Surrogate-model predictions

ML-r²SCAN+rVV10 gives palladium diarsenide (111) (Pa-3)/tantalum dioxide (100) (P42/mnm) a W_sep of 1.12 J/m². ML-r²SCAN+rVV10 predicts that ruthenium (0001) (P63/mmc)/barium zinc oxysulfide (010) (Cmcm) (remark: this method failed a lab check: work of separation) has a W_sep of 1.61 J/m². ML-r²SCAN+rVV10 predicts that a palladium (001)/Ru-terminated ruthenium monosilicide (111) stack (remark: this method has passed no lab check, and failed one on pairs that react) has a W_sep of 3.62 J/m². ML-r²SCAN+rVV10 gives scandium antimonide (100) (Fm-3m)/Nb2Se9 (001) (P-1) (remark: this method failed a lab check: work of separation) a W_sep of 0.59 J/m². ML-r²SCAN+rVV10 predicts that a copper (111)/pentatungsten trisilicide (101) stack (remark: this method has passed no lab check, and failed one on pairs that react) has a W_sep of 3.56 J/m². ML-r²SCAN+rVV10 predicts that IrGe4 (10-11) (P3121)/potassium lanthanum sulfide (10-14) (R-3m) (remark: this method failed a lab check: work of separation) has a W_sep of 0.69 J/m². ML-r²SCAN+rVV10 gives P63/mmc V2AlC(0001) on Pmc21 ScAlN2(100) [wurtzite (11-20)] (remark: this method failed a lab check: work of separation) a W_sep of 3.87 J/m². ML-r²SCAN+rVV10 predicts that holmium (10-10) (P63/mmc)/HZO (001) (P21) [ferroelectric hafnia (100)] (remark: this method failed a lab check: work of separation) has a W_sep of 2.45 J/m². ML-r²SCAN+rVV10 gives P-3m1 Ti2O(0001) on Fm-3m ThN(100) a W_sep of 2.91 J/m². ML-r²SCAN+rVV10 predicts that Pnma HfSi(110) on Im-3m Nb(110) has a W_sep of 3.69 J/m². ML-r²SCAN+rVV10 gives tungsten (110) (Im-3m)/osmium (0001) (P63/mmc) a W_sep of 6.34 J/m². ML-r²SCAN+rVV10 predicts that titanium diantimonide (112) (I4/mcm)/palladium (111) (Fm-3m) has a W_sep of 3.23 J/m². ML-r²SCAN+rVV10 predicts that TmIn3 (111) (Pm-3m)/InGaO3 (0001) (P63/mmc) (remark: this method failed a lab check: work of separation) has a W_sep of 1.73 J/m². ML-r²SCAN+rVV10 gives hafnium monosilicide (001) (Pnma)/NaInS2 (10-11) (R-3m) (remark: this method failed a lab check: work of separation) a W_sep of 1.4 J/m². ML-r²SCAN+rVV10 gives P4/mcc TaTe4(100) on I4/mmm In(001) a W_sep of 0.66 J/m². ML-r²SCAN+rVV10 predicts that calcium hydride iodide (001) (P4/nmm)/strontium titanate (110) (Pm-3m) has a W_sep of 0.27 J/m².